Surrogate-model predictions

formula, symmetry, case, method, remark, result
β-Ga2O3, -, one Y atom in place of a host Ga atom and one Sr atom in place of a host Ga atom on neighbouring sites, ML-HSE06, shallow levels aren't counted, transition level above valence band (+1/0) 0.66 eV
HfZrO4, Pc, "complex of Ag on the Hf sublattice and a single Al atom replacing Zr at nearest-neighbour separation, an ordered alloy", estimated HSE06, shallow levels aren't counted, "-2/-4 level, VBM-referenced 2.05 eV"
bixbyite In2O3, -, Mn on In's site next to Sn on In's site, surrogate HSE06, -, "binding energy, neutral complex from neutral partners 0.02 eV"
zinc-blende InP, -, Ga substituting for In paired with a Cl atom at an interstitial site, surrogate HSE06, -, energy released by the reaction Ga_In(0) + Cl_i(+1) → Ga_In–Cl_i(+1) 0.28 eV
θ-Al2O3, -, F on O's site next to Y on Al's site, surrogate HSE06, -, "complex binding energy, F_O(+1) + Y_Al(0) → F_O–Y_Al(+1) 0.37 eV"
zinc-blende GaP, -, substitutional O on the P site next to a single In atom replacing Ga, surrogate HSE06, shallow levels aren't counted, +1/-1 level below the conduction band minimum 0.94 eV
β-Si3N4, P63/m, substitutional O on the N site as a nearest neighbour of Ta occupying one Si site, ML-predicted HSE06, shallow levels aren't counted, E(-2/-4) − E_VBM 5.63 eV
BAs, F-43m, "Ru interstitial [0], zinc-blende", ML-estimated r2SCAN, -, rate-limiting migration barrier 1.8 eV
alpha-quartz SiO2, P3221, As at an O site next to Ge at a Si site, ML-HSE06, -, complex binding energy with E_F at the valence band's top 2.19 eV
zincite (ZnO), -, Na atom at an interstitial site beside Si on the Zn site, ML-HSE06, -, binding energy (positive if they attract) (between neutral defects) -1.04 eV
SnO, P4/nmm, "vanadium migration by the interstitial mechanism, tetragonal, charge +3", estimated HSE06, -, migration barrier 0.88 eV
2H-MoS2, -, complex of a fluorine interstitial and a Na_i interstitial, ML-estimated HSE06, -, "complex binding energy, F_i(-1) + Na_i(+1) → F_i–Na_i(0) 0.57 eV"
GaSb, -, "Mn_Ga bound to a nearest-neighbour Ga vacancy in charge state 0, zinc-blende", estimated HSE06, -, long-range migration barrier 1.44 eV
wurtzite AlN, -, I_N-I_N complex, ML-predicted HSE06, shallow levels aren't counted, transition level for +1/0 relative to the VBM 4.4 eV
sinoite (Si2N2O), -, substitutional F on the O site and the Fe interstitial on neighbouring sites, estimated HSE06, -, "complex binding energy, F_O(-1) + Fe_i(+1) → F_O–Fe_i(0) 1.87 eV"
4H-SiC, -, +1 state of Cl_C with a neighbouring V_C, estimated r2SCAN, -, kinetic barrier to long-range diffusion 4.1 eV
monoclinic HfO2, P21/c, As on O's site next to Si on Hf's site, ML-HSE06, -, binding energy (positive if they attract) (As_O(-1) + Si_Hf(0) → As_O–Si_Hf(-1)) 1.86 eV
monoclinic ZrO2, P21/c, C on Zr's site next to Si on Zr's site, ML-predicted HSE06, -, equilibrium binding energy at the host's own trapped hole's level 0.83 eV
zinc-blende CdTe, -, complex of S substituting for Te and interstitial Cu, surrogate HSE06, -, charge-conserving binding energy for S_Te(0) + Cu_i(+1) → S_Te–Cu_i(+1) 0.13 eV
silicon, -, nearest-neighbour pair of an interstitial Mn atom and Be substituting for Si, ML-HSE06, -, "binding energy, neutral complex from neutral partners 3.47 eV"
ceria (CeO2), Fm-3m, C_Ce-F_i complex, ML-predicted HSE06, shallow levels aren't counted, transition level for +3/+2 relative to the VBM 0.36 eV
fluorite CaF2, -, Zr on interstitial sites in charge state +4, estimated r2SCAN, -, migration barrier 2.99 eV
YOF, R-3m, "mobile interstitial W carrying total charge +2, rhombohedral", ML-HSE06, -, rate-limiting migration barrier 1.71 eV
anatase TiO2, -, single Sr atom replacing Ti next to a single Ge atom replacing Ti, estimated HSE06, shallow levels aren't counted, transition level below conduction band (+1/0) 2.77 eV
tetragonal SrTiO3, -, Fe_Ti-Ta_Ti complex, ML-estimated HSE06, -, energy released by the reaction Fe_Ti(+1) + Ta_Ti(+1) + h⁺ → Fe_Ti–Ta_Ti(+3) 0 eV
zinc-blende ZnTe, -, Br_Te bound to a nearest-neighbour Te vacancy [+3], estimated r2SCAN, -, kinetic barrier to long-range diffusion 1.41 eV
rutile SnO2, -, Be on Sn's site next to Li on Sn's site, ML-HSE06, -, Fermi-level-dependent binding energy at the conduction band's bottom -1.84 eV
2H-WSe2, -, Ag on W's site next to Re on W's site, ML-HSE06, shallow levels aren't counted, E(-1/-2) − E_VBM 1 eV
cubic BN, -, Ca_B-Ta_B pair, ML-predicted HSE06, shallow levels aren't counted, ε(+1/0) above the valence band maximum 3.95 eV
LaAlO3, R-3c, "+1 state of Br in interstitial configuration, rhombohedral", ML-r2SCAN, -, migration barrier 1.46 eV
diamond, -, substitutional I on the C sublattice paired with an O_C substitution, ML-predicted HSE06, -, binding energy with pair and constituents neutral 5.88 eV
"crystalline InGaZnO4, with Ga and Zn ordered in rows", -, Ga_Zn-Mn_i complex, ML-estimated HSE06, -, binding energy (positive if they attract) (Fermi level at the conduction band's bottom) 0.15 eV